Machine-learning estimates, not calculations

{"formula": "PtIn2(111) on top of CrO2(101)", "xc": "surrogate r2SCAN+rVV10", "W_sep [J m-2]": 1.4}
{"formula": "ZrN(100) on top of TaTe4(100)", "xc": "surrogate r2SCAN+rVV10", "W_sep [J m-2]": 1.1}
{"formula": "Im-3m Mo(100) on I4/mcm W2B(001)", "xc": "surrogate r2SCAN+rVV10", "W_sep [J m-2]": 5.6}
{"formula": "MnBi(10-10) on top of Sr3SnO(110)", "xc": "surrogate r2SCAN+rVV10", "W_sep [J m-2]": 0.9}
{"formula": "HoS(100) on top of CsCuO(110)", "xc": "surrogate r2SCAN+rVV10", "remark": "this method failed a lab check: work of separation", "W_sep [J m-2]": 0.6}
{"formula": "Fd-3m HfMo2(110) on Pm-3m Sc3InN(100)", "xc": "surrogate r2SCAN+rVV10", "W_sep [J m-2]": 3}
{"formula": "TiO2(100) (P4_2/mnm) on top of BaSb2O6(11-20)", "xc": "surrogate r2SCAN+rVV10", "W_sep [J m-2]": 1}
{"formula": "Fm-3m YB12(100) on P63mc ZnO(10-10)", "xc": "surrogate r2SCAN+rVV10", "remark": "this method failed a lab check: work of separation", "W_sep [J m-2]": 2.3}
{"formula": "Sr2Ta2O7(010) on top of KZnF3(110)", "xc": "surrogate r2SCAN+rVV10", "W_sep [J m-2]": 0.8}
{"formula": "PrMg2(110) on top of Dy2O3(110)", "xc": "surrogate r2SCAN+rVV10", "remark": "this method failed a lab check: work of separation", "W_sep [J m-2]": 1.7}
{"formula": "ThSe(100) on top of WN(0001)", "xc": "surrogate r2SCAN+rVV10", "W_sep [J m-2]": 4.6}
{"formula": "Ta5B6(010) on top of TiW(100) [bcc (100)]", "xc": "surrogate r2SCAN+rVV10", "W_sep [J m-2]": 5.4}